Estimates for ideal, clean interfaces

estimated r²SCAN+rVV10 run on cubic GaP(110)/monoclinic ZnSiO3(110) stack finished: work of separation (WoS) = 0.5 J/m²
estimated r²SCAN+rVV10 run on Im-3m Mo(111) on P-3m1 MgAl2C2(0001) (remark: this method failed a lab check: work of separation) finished: work of separation (WoS) = 2.52 J/m²
estimated r²SCAN+rVV10 run on monoclinic Ta6S(001)/tetragonal CuAu(001) stack finished: work of separation (WoS) = 4.5 J/m²
estimated r²SCAN+rVV10 run on P42/mnm TaO2(110) on Pbcn MgTe2O5(010) (remark: this method failed a lab check: work of separation) finished: work of separation (WoS) = 1.47 J/m²
estimated r²SCAN+rVV10 run on tetragonal FeNi(100)/cubic ZnS(110) stack (remark: this method failed a lab check: work of separation) finished: work of separation (WoS) = 1.49 J/m²
estimated r²SCAN+rVV10 run on hcp Lu(0001)/cubic SnTe(111) stack (remark: this method failed a lab check: work of separation) finished: work of separation (WoS) = 2.21 J/m²
estimated r²SCAN+rVV10 run on hexagonal MnSb(10-11)/cubic Ge(110) stack (remark: this method failed a lab check: work of separation) finished: work of separation (WoS) = 1.74 J/m²
estimated r²SCAN+rVV10 run on P63/mmc Ti2AlC(0001) on Fd-3m YPt2(110) finished: work of separation (WoS) = 4.32 J/m²
estimated r²SCAN+rVV10 run on rhombohedral Sr2NI(0001)/monoclinic Y2Si2O7(110) stack finished: work of separation (WoS) = 0.26 J/m²
estimated r²SCAN+rVV10 run on tetragonal CuAl2(110)/TiSi2(001) [Fddd] stack finished: work of separation (WoS) = 3.02 J/m²
estimated r²SCAN+rVV10 run on trigonal Co2AlSi2(0001)/C15 YNi2(111) stack finished: work of separation (WoS) = 3.39 J/m²
estimated r²SCAN+rVV10 run on rock-salt PaN(100)/half-Heusler LiZnN(110) stack (remark: this method failed a lab check: work of separation) finished: work of separation (WoS) = 2.53 J/m²
estimated r²SCAN+rVV10 run on fcc Pt(111)/tetragonal TaTe4(100) stack finished: work of separation (WoS) = 1.62 J/m²
estimated r²SCAN+rVV10 run on fcc Ag(100)/orthorhombic Sr2Nb2O7(010) stack (remark: this method failed a lab check: work of separation) finished: work of separation (WoS) = 0.63 J/m²
estimated r²SCAN+rVV10 run on trigonal TiSe2(0001)/rhombohedral BaSiF6(11-20) stack (remark: this method failed a lab check: work of separation) finished: work of separation (WoS) = 0.21 J/m²
estimated r²SCAN+rVV10 run on Pm-3m RbAu(110) on Pm-3m CsPbCl3(100) finished: work of separation (WoS) = 0.59 J/m²
estimated r²SCAN+rVV10 run on cubic Rb2PtCl6(110)/cubic GaN(110) stack finished: work of separation (WoS) = 0.38 J/m²
estimated r²SCAN+rVV10 run on Fd-3m NdPt2(110) on R-3m B6O(01-12) (remark: this method failed a lab check: work of separation) finished: work of separation (WoS) = 2.95 J/m²
estimated r²SCAN+rVV10 run on anti-Ruddlesden-Popper Ca4P2O(001)/TiO2(100) [P4_2/mnm] stack finished: work of separation (WoS) = 0.97 J/m²
estimated r²SCAN+rVV10 run on hexagonal NbN(10-10)/tetragonal BaTe2(100) stack (remark: this method failed a lab check: work of separation) finished: work of separation (WoS) = 0.64 J/m²
estimated r²SCAN+rVV10 run on rhombohedral Bi(0001)/hexagonal MoTe2(0001) stack (remark: this method failed a lab check: work of separation) finished: work of separation (WoS) = 0.35 J/m²
estimated r²SCAN+rVV10 run on cubic LuMg(100)/monoclinic ZnSiO3(110) stack (remark: this method failed a lab check: work of separation) finished: work of separation (WoS) = 3.01 J/m²
estimated r²SCAN+rVV10 run on rutile IrO2(100)/orthorhombic BaH2(100) stack (remark: this method failed a lab check: work of separation) finished: work of separation (WoS) = 2.98 J/m²
estimated r²SCAN+rVV10 run on cubic CaS(100)/tetragonal BiOI(001) stack finished: work of separation (WoS) = 0.35 J/m²